By comparison, the ML-estimated static dielectric constant of B3TaO7 is 8.9. By comparison, the ML-estimated bandgap of Br<sub>2</sub>Cl<sub>4</sub>Cs<sub>2</sub>Sn is 4.01 electron volts. By comparison, the ML-estimated direct band gap of CIn<sub>3</sub>Li<sub>3</sub>Si<sub>4</sub> is 0.81 eV. By comparison, the ML-estimated specific resistance of LiPbV is 92 μΩ-cm. By comparison, the ML-estimated bandgap of InKO<sub>6</sub>Si<sub>2</sub> is 4.72 electron volts. By comparison, the ML-estimated thermal conductivity of ZrRuSb is 9 W m⁻¹ K⁻¹. By comparison, the ML-estimated thermal conductivity of As<sub>2</sub>O<sub>7</sub>Sn is 5.1 W m⁻¹ K⁻¹. By comparison, the ML-estimated bulk modulus of cubic Ti<sub>3</sub>Si<sub>0.9</sub>N<sub>0.1</sub> (space group #225) is 150 GPa. By comparison, the ML-estimated melting point of orthorhombic LiSn<sub>3</sub> (space group #62) is 580 kelvin. By comparison, the ML-estimated characteristic Debye temperature of CCr<sub>3</sub>Sb is 421 K. By comparison, the ML-estimated characteristic Debye temperature of Sr<sub>0.5</sub>Ba<sub>0.5</sub>La<sub>2</sub>NiO<sub>5</sub> is 394 K. By comparison, the ML-estimated high-frequency dielectric constant of SiZn<sub>2</sub> is 13.